Q: What does ML-DFT (r2SCAN) give for WGa2SrO7 (P2_1/c, No. 14)?
A: The predicted rate of change of the minimum vertical gap with the natural logarithm of volume is -0.84 eV.

Q: What does ML-DFT (r2SCAN) give for ScK2F6 (P2_1/c, No. 14)?
A: The predicted rate of change of the minimum vertical gap with the natural logarithm of volume is 0.21 eV.

Task: estimate the ML-DFT (r2SCAN) result for ordered Al2Zn1.2Hg0.8S5 (I-42d, No. 122).
Answer: predicted rate of change of the minimum vertical gap with the natural logarithm of volume -3.53 eV

Task: estimate the ML-DFT (r2SCAN) result for Tl3AsO4 (Imm2).
Answer: predicted rate of change of the minimum vertical gap with the natural logarithm of volume 2.16 eV

Task: estimate the ML-r²SCAN+rVV10 result for Sn8Mg2CaBa4Te15 (P3, No. 143).
Answer: predicted rate of change of the minimum vertical gap with the natural logarithm of volume 2.02 eV

Task: estimate the ML-r²SCAN+rVV10 result for PtY6Br10 (P-1, No. 2).
Answer: predicted rate of change of the minimum vertical gap with the natural logarithm of volume 1.96 eV

Q: What does ML-r²SCAN+U give for BiMn3Cs4O12 (C2, No. 5)?
A: The predicted rate of change of the minimum vertical gap with the natural logarithm of volume is 0.00 eV.

Task: estimate the ML-DFT (r2SCAN) result for Y2O4 (P3_121, No. 152).
Answer: predicted rate of change of the minimum vertical gap with the natural logarithm of volume -2.21 eV

Task: estimate the ML-DFT (r2SCAN) result for Lu2Pb2O5 (P-4m2, No. 115).
Answer: predicted rate of change of the minimum vertical gap with the natural logarithm of volume 2.28 eV

Task: estimate the ML-r²SCAN+U result for RaSm2NiO5 (Immm) (remark: 4f levels left out).
Answer: predicted rate of change of the minimum vertical gap with the natural logarithm of volume 3.72 eV

Task: estimate the ML-r²SCAN+U+rVV10 result for GaOBr (Pmmn).
Answer: predicted rate of change of the minimum vertical gap with the natural logarithm of volume -1.59 eV

Task: estimate the ML-r²SCAN+rVV10 result for BiSr3P (C2, No. 5).
Answer: predicted rate of change of the minimum vertical gap with the natural logarithm of volume -1.81 eV